These calculated values have been blurred a little, so none is exact.

We consider iron sitting on gallium or indium sites where the In0.5Ga0.5P layer meets the underlying GaAs(001) (1.56×10¹⁴ cm⁻²), for which the approximate r²SCAN ΔE (substituting for In in bulk In0.5Ga0.5P, relative to the main interface site) is 0.02 eV.
The approximate r²SCAN diffusion activation energy for Cr migration by the vacancy mechanism in Ta (Im-3m, bcc, on Ta's site, paired with a vacancy of Ta) is 3.79 eV.
For a system consisting of a complex of Nb on the Hf site and Sc on the Hf site in monoclinic hafnium oxide (P21/c, #14), the approximate PBE0 (0/-) CTL above the VBM is 4.19 eV.
With exchange and correlation described by approximate r²SCAN, the ΔE relative to the closest pair (lowest found, q = 0, d = 4.56 Å) for a complex of Al on the Zn site and Na on the Zn site in zinc oxide is 0.23 eV.
Checked the approximate r2SCAN (VASP, relaxed, k points: 4) ΔΦ_Bn for B for Si in plane 3 (site 1, with 2 Ge and 2 Si as neighbours) at a contact of amorphous Ti0.50(Si,Ge)0.50 on Si0.5Ge0.5, sample 6 and got about 0.24 eV.
